Estimates for ideal, clean interfaces

formula, theory, remark, result
tetragonal ZrH2(101) grown on TaN(10-11) [P-62m], ML-estimated r²SCAN+rVV10, -, separation work 3 J m⁻²
film of Au(001) on W-terminated CuAl2-type W2B(001), ML-estimated r²SCAN+rVV10, "this method has passed no lab check, and failed one on pairs that react", ideal work of separation (W_sep) 4 J m⁻²